Estimates for ideal, clean interfaces

CrB-type TaB(010)/orthorhombic SrZnO2(100) interface by ML-r²SCAN+rVV10 (remark: this method failed a lab check: work of separation) → work of separation 2.22 J/m²
monoclinic TaSb2(10-1)/cubic TbHg(100) interface by ML-r²SCAN+rVV10 → work of separation 2.51 J/m²
face-centered cubic Ac(100)/α-Al(100) interface by ML-r²SCAN+rVV10 → work of separation 2.07 J/m²
orthorhombic CdP2(010)/monoclinic BiVO4(010) interface by ML-r²SCAN+rVV10 → work of separation 0.67 J/m²
Fm-3m Cu(111) on P-3m1 Li2CeP2(0001) by ML-r²SCAN+rVV10 (remark: this method failed a lab check: work of separation) → work of separation 1.29 J/m²
Pm-3m Pd3Sn(111) on Pm-3m TiIr3(111) by ML-r²SCAN+rVV10 → work of separation 4.22 J/m²
P4/mbm Hf3Si2(100) on Fm-3m HfO2(110) by ML-r²SCAN+rVV10 (remark: this method failed a lab check: work of separation) → work of separation 2.13 J/m²
Pmmn CuTe(001) on Pnma Ni3B(010) by ML-r²SCAN+rVV10 → work of separation 1.84 J/m²
Pm-3m SrHg(110) on P-3m1 Ba5Nb4O15(0001) by ML-r²SCAN+rVV10 (remark: this method failed a lab check: work of separation) → work of separation 0.88 J/m²
cubic FeNi3(110)/cubic RuAl(110) interface by ML-r²SCAN+rVV10 → work of separation 4.29 J/m²
P4/nmm Ta2Se(001) on Pm-3n W(100) by ML-r²SCAN+rVV10 → work of separation 1.62 J/m²
hexagonal MgTe(11-20)/tetragonal TmOI(001) interface by ML-r²SCAN+rVV10 → work of separation 0.19 J/m²
rhombohedral CdCl2(0001)/cubic ScPdSb(100) interface by ML-r²SCAN+rVV10 → work of separation 0.4 J/m²
rhombohedral AgScO2(01-12)/cubic BaTe(100) interface by ML-r²SCAN+rVV10 → work of separation 0.65 J/m²
trigonal Co2AlSi2(11-20)/monoclinic La2SiO5(010) interface by ML-r²SCAN+rVV10 (remark: this method failed a lab check: work of separation) → work of separation 1.07 J/m²
cubic LaSe(100)/orthorhombic CaBr2(100) interface by ML-r²SCAN+rVV10 (remark: this method failed a lab check: work of separation) → work of separation 0.43 J/m²